Na3NbS4 (Pnma); ML-r²SCAN and r²SCAN+rVV10; ion-clamped dielectric constant 4.10
VK2F6 (C2/c); ML-r²SCAN+U and HSE06; ion-clamped dielectric constant 2.19
ThSn7O16 (Immm); ML-HSE06; ion-clamped dielectric constant 3.97
ordered SnSe0.0625S1.9375 (R3m); ML-r2SCAN; ion-clamped dielectric constant 6.80
Ba4S(AsS4)2 (P-1); ML-HSE06; ion-clamped dielectric constant 4.60
CaAsP (C2); ML-r2SCAN; ion-clamped dielectric constant 11.9
Cu2Mg28GaAlO32 (Cmmm); ML-r2SCAN; high-frequency dielectric constant ε∞ (r2SCAN) 3.31
NaSbO3 (R-3); ML-r²SCANh; ion-clamped dielectric constant 2.99